Estimates, from a fitted model

Columns: ML-estimated band gap energy [eV]; ML-estimated highest phonon frequency [cm⁻¹]; ML-estimated Debye temperature Θ_D [K]
La0.9Pr0.1F3 8.54 472 348
Mo2CoCaO7 2.09 919 350
orthorhombic PdI2N6 (Pbca) 1.87 1593 159
HfHN 2.51 1297 460
KMgSn0.2Bi0.8 0.05 247 216
SnSrLi2Se4 2.25 339 219
Ba3AsN 1.06 439 167
AgBSO 3.11 1485 222
Ba3TaAlGe3O13 4.79 934 386
ZnSrGeSe4 2.45 301 222
Be5Cs2As4 1.53 553 338
Lu(ScS2)3 1.99 373 347
Ca2TeO5 4.32 774 510
BaPrLiSe3 2.56 251 226
HoEuS3 1.59 309 261
NaTaW0.96S0.04O6 3.61 1043 379
Tl6Ta2.2Nb1.8S22 1.55 494 168
Li2Ca0.15Cd2.85Se4O12 4.85 844 282
H0.9Zn0.26Sn1.74Ga0.1N3 2.04 1570 429
K0.05Tl0.95PPbS4 2.27 576 167
GdSiAgO4 3.96 939 347
Ba3Se2Br2Cl4 2.75 287 177
BAgZrS4 2.09 783 250
Sr2Si0.4Sn0.6S4 2.81 510 255